Machine-learning estimates, not calculations

Calculations on Pbam red lead (100) covered by I4<sub>1</sub>md niobium phosphide (001) with estimated r²SCAN+rVV10 (remark: this method failed a lab check: work of separation) yield a work of separation of 3.37 J/m².
With estimated r²SCAN+rVV10, we obtain for Pm-3m MgPd(111) covered by Pm-3m tetrairon nitride (111) a work of separation of 2.96 J/m².
Calculations on Pbam Ti<sub>9</sub>Se<sub>2</sub>(100) covered by Fd-3m YNi<sub>2</sub>(110) with estimated r²SCAN+rVV10 yield a work of separation of 3.87 J/m².
Calculations on Pnma PdSi(011) on P4/nmm ZrSiSe(001) with estimated r²SCAN+rVV10 yield a work of separation of 0.66 J/m².
Calculations on Fm-3m rubidium hexachlorostannate (110) covered by Pm-3n V<sub>3</sub>Sn(110) with estimated r²SCAN+rVV10 (remark: this method failed a lab check: work of separation) yield a work of separation of 1.82 J/m².
Calculations on Pnma Pt<sub>2</sub>Ge<sub>3</sub>(100) covered by Fd-3m ScNi<sub>2</sub>(110) with estimated r²SCAN+rVV10 yield a work of separation of 3.78 J/m².
With estimated r²SCAN+rVV10, we obtain for Cmcm CsCuO(110) covered by P4/nmm zirconium silicon sulfide (001) (remark: this method failed a lab check: work of separation) a work of separation of 0.35 J/m².
Calculations on P63/mmc Tc(10-11) on P63/mmc Pt2B(0001) with estimated r²SCAN+rVV10 yield a work of separation of 4.66 J/m².